GeTeS glass (atomic ratio Ge:Te:S = 27:48:25)
functional: ML-r²SCAN
remark: a learned potential made the glass
low-frequency dielectric constant: 17.0

LuTe2I in I212121
functional: ML-r²SCAN
formation enthalpy: -1.09 eV/atom

P63/mmc InSe (0001)/R-3m RbErS2 (10-14) heterojunction
functional: ML-r2SCAN+rVV10 with HSE06 band edges
remark: 4f levels left out
VBM of InSe relative to RbErS2: -0.36 eV

C4H12F2Ga2N2O8P2 in P-1
functional: ML-HSE06
estimated band gap Eg: 6.92 eV

ReO in I41md
functional: ML-r²SCAN
G: 108 GPa

PtTiGe in F-43m, arsenic-on-germanium substitution (As_Ge), at the chemical potential limit most favorable to the defect
functional: ML-r2SCAN with HSE06 band edges
remark: further charges may be stable
formation energy with the Fermi level at midgap: 0.14 eV

Cs5LaBi4Te10 in P2
functional: ML-r²SCAN
remark: without LO-TO splitting
highest optical phonon frequency at Γ: 147 cm⁻¹

HfTi13P4N4 in Amm2, (110) surface
functional: ML-r²SCAN
surface formation energy: 2.19 J/m^2

ZrNi3 on a CdSe (10-10) substrate
functional: ML-r²SCAN
areal energy density of the interface: 0.59 J/m^2

AuSe in bilayer form
functional: ML-r2SCAN+rVV10
remark: this method failed a lab check
interfacial work of separation: 0.400 J/m^2

PtAl2 on a Si (001) substrate, with interfacial N
functional: ML-r2SCAN with HSE06 band edges
remark: this method failed a lab check
electron Schottky barrier: 0.67 eV

AuNaY2O4 in P-6m2
functional: ML-HSE06
electronic contribution to the dielectric constant: 3.86